# Values estimated by a neural network for possibly hypothetical materials (not calculations)

Task: estimate the ML-r2SCAN+rVV10 result for Sc3Zr5Si3P5S32Cl2 (No. 1).
Answer: shear modulus 11 GPa

Task: estimate the ML-hybrid DFT (HSE06) result for substitutional Li on the Cd site in CdZn4Te4Se (No. 44) (remark: further charges may be stable).
Answer: (0/-) defect level above the top of the valence band 0.0 eV

Q: What does ML-r2SCAN+rVV10 with HSE06 band edges give for substitutional N on the S site in AgRhS2 (No. 11) (remark: further charges may be stable)?
A: The (0/-) defect level above the top of the valence band is 0.5 eV.

Q: What does ML-r2SCAN+rVV10 give for a bilayer of NiPtTe4 (remark: this method failed a lab check)?
A: The W_sep is 0.56 J/m².

Task: estimate the ML model of the study of adsorption in HSE06 (starting from r2SCAN's structures) result for a (101)-oriented surface of CuPt7Sn8Cs8 (No. 1).
Answer: adsorption energy E_ads of OH calculated with the HSE06 hybrid functional -0.5 eV

Task: estimate the ML-DFT (r2SCAN) result for Mg9MnZn2S12 (No. 215) (at T = 300 K).
Answer: monoisotopic lattice thermal conductivity 18 W m⁻¹ K⁻¹

Q: What does ML-r2SCAN+rVV10 give for cubic Mo3Ge (110) deposited on orthorhombic TaB (001) (remark: this method failed a lab check)?
A: The ideal work of separation is 5.6 J/m².

Task: estimate the ML model of the study of adsorption in HSE06 (starting from r2SCAN's structures) result for a (001)-oriented surface of Y2Ir3CuP4 (No. 115).
Answer: DFT-HSE06 adsorption energy of atomic hydrogen -0.6 eV

Q: What does ML-DFT (r2SCAN) give for BaCa9Si2Rh3 (No. 107)?
A: The estimated E_gap is 0.0 eV.

Task: estimate the ML model of a dielectric-dependent hybrid+SOC result for the junction between β-Al0.5In0.25Ga1.25O3 and β-Al1.25In0.25Ga0.5O3, pseudomorphic on β-Al0.5Ga1.5O3(010) (remark: this method failed a lab check).
Answer: CBM of β-Al1.25In0.25Ga0.5O3 relative to β-Al0.5In0.25Ga1.25O3 0.5 eV

Task: estimate the ML-r2SCAN+rVV10 result for the (100) surface of GeCr2Te4 (P21/c).
Answer: surface energy σ 0.3 J/m²

Q: What does ML-DFT (r2SCAN) give for a (110)-oriented surface of RhAu3 (No. 225)?
A: The surface energy σ is 1.2 J/m².

Q: What does ML-DFT (r2SCAN) give for a (001)-oriented surface of Hf6Zr2Ti7N20 (No. 1)?
A: The E_vac − E_VBM is 5.4 eV.

Q: What does ML-DFT (r2SCAN) give for a-Si0.43Al0.3Y0.27O1.205N0.34 (remark: a learned potential made the glass)?
A: The estimated band gap (tail states included) is 3.6 eV.

Q: What does ML-hybrid DFT (HSE06) give for Ac3AuO6 (P2/m)?
A: The static relative permittivity is 17.

Task: estimate the ML-hybrid DFT (HSE06) result for Sm4N2S3 (C2/m) (remark: 4f levels left out).
Answer: estimated E_gap 2.3 eV

Q: What does ML-hybrid DFT (HSE06) give for SbBi (No. 62)?
A: The estimated E_gap is 0.0 eV.

Task: estimate the ML-DFT (r2SCAN) result for a neutral Hf vacancy in Hf4CN3 (P-3m1) (Hf-rich).
Answer: ΔEf 2.8 eV

Q: What does ML-r2SCAN, from the Fermi surface give for Sr2Ta5O9 (No. 123)?
A: The mean free-carrier plasma frequency ωpl is 3.2 eV.

Q: What does ML-DFT (r2SCAN) give for crystalline BeCr on amorphous Al2O3 with 7 O/nm² between them (remark: a learned potential made the glass; this method failed a lab check)?
A: The effective gate work function φm,eff is 4.6 eV.

Task: estimate the ML-DFT (r2SCAN) result for Ba4DyO(BO3)3 (No. 3).
Answer: static relative permittivity 13

Task: estimate the ML-DFT (r2SCAN) result for Nb4VMo5 (No. 123).
Answer: formation energy -0.1 eV per atom

Q: What does ML-r2SCAN+rVV10 give for AlB15Se16 (No. 8)?
A: The hole mass is 0.9 m₀.

Q: What does ML-r2SCAN+rVV10 give for the HfSiO4 (101)–Ta (110) interface (remark: this method failed a lab check)?
A: The ideal work of separation is 1.9 J/m².